Predictions of a model fitted to DFT for known or invented materials.

[ML-r2SCAN+rVV10] Cu(111) on B-ended YB2(0001) (aluminium diboride structure) (remark: this method failed a lab check): work of separation (WoS) = 4.26 J m-2